Approximate values: calculated results with some random noise added.

For Zr in Rh at 550 K, the free energy of segregation to grain boundaries expected from approximate DFT (r2SCAN) is about -0.4 eV.
We consider Sc-doped Ag at 550 K, for which the approximate DFT (r2SCAN) free energy of segregation to grain boundaries is about -0.21 eV.
Going by approximate DFT (r2SCAN), the free energy of segregation to grain boundaries for Pd in Au at 750 K should be about 0.04 eV.
Entry for Pt-doped Cu at 500 K: approximate DFT (r2SCAN) free energy of segregation to grain boundaries = -0.04 eV.
Using approximate DFT (r2SCAN), we find that the free energy of segregation to grain boundaries for Y in Ir at 450 K is about -1.81 eV.
With approximate DFT (r2SCAN), the free energy of segregation to grain boundaries for vanadium-doped Al at 850 K is about -0.1 eV.
